| crystal | symmetry | method | mh* [m₀] |
|---|---|---|---|
| rhombohedral ZnHf(SO4)3 | R3c | ML-r2SCAN meta-GGA | 8.5 |